Estimated by a model fitted to DFT

monoclinic hafnium oxide, N–Mn complex (N_O–Mn_i) / ML-predicted DFT-HSE06 (remark: shallow levels aren't counted) / (+2/+1) CTL above the VBM: 2.57 eV
3C-silicon carbide, Ge–O complex (Ge_Si–O_Si) / surrogate DFT-HSE06 (remark: shallow levels aren't counted) / (+1/0) CTL above the VBM: 1.2 eV
monoclinic ZrO2 (P21/c), N on O's site next to interstitial Na / estimated DFT-HSE06 (remark: shallow levels aren't counted) / (+5/+3) CTL above the VBM: 1.47 eV
monoclinic gallium oxide, Li–vacancy complex (Li_Ga–Va_Ga) / surrogate DFT-HSE06 (remark: shallow levels aren't counted) / (+2/+1) CTL above the VBM: 0.76 eV
IGZO (P2/m, monoclinic), Ge–P complex (Ge_Ga–P_Ga), ordered alloy / ML-predicted DFT-HSE06 (remark: shallow levels aren't counted) / (+3/+1) CTL above the VBM: 2.55 eV
α-Al2O3 (R-3c), C on O's site next to interstitial O / estimated DFT-HSE06 (remark: shallow levels aren't counted) / (+3/+2) CTL above the VBM: 2 eV
wurtzite gallium nitride, Mn–Na complex (Mn_Ga–Na_i) / ML-estimated DFT-HSE06 (remark: shallow levels aren't counted) / (+2/+1) CTL above the VBM: 0.43 eV
bixbyite indium oxide, Mo–Na complex (Mo_In–Na_i) / surrogate DFT-HSE06 (remark: shallow levels aren't counted) / (+4/+3) CTL above the VBM: 1.25 eV
argutite (germanium dioxide), P–Li complex (P_O–Li_i) / ML-DFT-HSE06 (remark: shallow levels aren't counted) / (+4/+2) CTL above the VBM: 0.95 eV